{"formula": "K₃RbSiGeSe₆", "sg": "P-1", "xc": "ML-r2SCAN and r2SCAN+rVV10", "ε_inf": 4.03}
{"formula": "Na₇LiMg₈Ga₈Te₂₄", "sg": "P-1", "xc": "ML-r²SCAN", "optical dielectric constant calculated with r2SCAN": 6.00}